compound	symmetry	system	functional	remark	result
monoclinic Ag2In2TeS3	C2	vacant sulfur site (VS)	ML-DFT-HSE06	further charges may be stable	(0/-1) level relative to the valence band maximum 1.4 eV
tetragonal CuAu(001)/cubic BP(110)	-	-	ML-r²SCAN+rVV10	this method failed a lab check	work per unit area to separate the interface into two free surfaces 2.6 J/m²
monoclinic NaAgSiF6	P21/c	-	ML-DFT-r2SCAN	-	predicted VBM–CBM gap 3.7 eV
monoclinic Si9PoSb2Se4 (131) surface	C2/m	-	ML-r²SCAN+rVV10	-	surface energy per unit area 0.6 J/m²
amorphous Zn0.7Y0.3O1.15 on SiGe	-	-	ML-r²SCAN with hybrid band edges	a learned potential made the glass; this method failed a lab check	electron barrier from SiGe into Zn0.7Y0.3O1.15 0.3 eV
LiGa2SbTe2	I-4m2	Te on Sb's site, in the growth that favours it most	ML-r²SCAN+rVV10 with HSE06 band edges	further charges may be stable	formation energy with the Fermi level at midgap 0.3 eV
monolayer SnS on Al(111)	-	-	ML-r²SCAN+rVV10	-	unrelaxed work of adhesion 0.5 J/m²
Ge33S26Te41 glass	-	-	ML-r²SCAN+rVV10	a learned potential made the glass	modulus of elasticity in tension 21 GPa
triclinic niobium gallium iron oxide NbGa3FeO8	P-1	-	ML-DFT-r2SCAN	-	static dielectric constant 18
La(111) on Mo2C(111) (ζ-Fe2N structure)	-	-	ML-r²SCAN+rVV10	this method failed a lab check	reversible work per unit area to separate the interface into two free surfaces 3.2 J/m²
La0.45Al0.39Si0.16O1.58 glass	-	-	ML-DFT-HSE06	a learned potential made the glass	predicted bandgap with tail states 5.4 eV
PbTi0.25Hf0.75O3/CaTi0.75Hf0.25O3 interface on a (001) KNb0.5Sb0.5O3 substrate	-	-	an ML model of a dielectric-dependent hybrid+SOC	this method failed a lab check	electron barrier from PbHf0.75Ti0.25O3 into CaHf0.25Ti0.75O3 -0.2 eV